# Predictions of a model fitted to DFT for possibly hypothetical materials (not calculations)

Formula & Symmetry & Case & Functional & Remark & Result \\
\hline
ordered BaZr0.5Ti0.5SiO5 & P-1 & - & ML-PBE0 & - & static k value 18.4 \\
NbPa3ThP4Si3O28 & P1 & - & ML-r2SCAN+U & - & estimated energy gap 2.86 eV \\
Cs3RbNa4Ti4S12 & C2/c & - & ML-r2SCAN and r2SCAN+rVV10 & - & static k value 8.5 \\
LaAuS2 (lanthanum gold sulfide) & C2/m & (010) surface & ML-r2SCAN+rVV10 & - & ionisation energy 5.30 eV \\
glassy Ge33Si17Te50 & - & - & ML-r2SCAN with HSE06's shift & a learned potential made the glass; this method failed a lab check & estimated E_g (Tauc) 0.62 eV \\
intermetallic LiNbNi2Sn2 & R3m & - & ML-HSE06 & - & estimated energy gap 0.30 eV \\
Lu3Er3Sr10As2S16 (001) surface & P21/m & - & ML-r2SCAN+D4 & - & surface energy per unit area 0.58 J/m² \\
L12-ordered CuAu3 (110)/rhombohedral Bi4Te3 (10-11) interface, lattice match 2 & - & - & ML-r2SCAN+rVV10 with HSE06 band edges & this method failed a lab check & barrier height Φ_Bn 0.07 eV \\
RbY2AuSe4 (rubidium yttrium gold selenide) & Pbam & for T = 300 K & ML-r2SCAN & - & isotope-pure lattice thermal conductivity (LTC) 1.04 W/(m·K) \\
La3ScS6 (lanthanum scandium sulfide) & R-3 & - & ML-r2SCAN+rVV10 & - & conduction-band effective mass 3.2 m_0 \\
Y4Zr3O12 (yttrium zirconium oxide) & C2/m & - & ML-r2SCAN & - & bulk modulus B_0 170 GPa \\
KNbCuSi3AgS10 & C2/c & - & ML-r2SCAN & - & estimated energy gap 0.92 eV \\
tetragonal FePt (001)/γ-Ca2GeO4 (101) interface & - & - & ML-r2SCAN+rVV10 with HSE06 band edges & this method failed a lab check & barrier height Φ_Bn 0.99 eV \\
In2Pb3OBr12 & P1 & - & ML-HSE06 & - & estimated energy gap 2.86 eV \\
Zr2SrSe2O3 & Pnma & Mo_Zr center & ML-PBE0 & further charges may be stable & trap level E_t − E_v (0/−) 1.85 eV \\
Ba3SiN2 & P4/mbm & (102) surface & ML-r2SCAN & - & surface energy per unit area 0.43 J/m² \\
ML WSi2N4 supported on 1T-TaS2 & - & - & ML-r2SCAN+rVV10 with HSE06 band edges & this method failed a lab check & barrier height Φ_Bn 2.18 eV \\
CuBaSi2As3 & P21/m & - & ML-r2SCAN & - & static k value 15.7 \\
Re3Ti2Si3 (rhenium titanium silicide) & Cmcm & (021) surface & ML-r2SCAN & - & surface energy per unit area 2.36 J/m² \\
ScZn–a-ZrO2 interface & - & - & ML-r2SCAN & a learned potential made the glass & unrelaxed work of separation 3.88 J/m² \\
CaAgScSe3 (calcium silver scandium selenide) & P21/m & - & ML-HSE06 & - & high-frequency dielectric constant 7.27 \\
MgNb5Si4Pd2 & P4/mmm & Nb diffusion via vacancies, path: the easiest & ML-r2SCAN on a learned potential's paths & - & migration energy ΔE_m 2.06 eV \\
intermetallic V3Zn3Rh2 & P-62m & - & ML-r2SCAN & - & estimated energy gap 0.00 eV \\
Ba4CeIr2O12 (barium cerium iridium oxide) & R-3m & - & ML-HSE06 & - & static k value 26.1 \\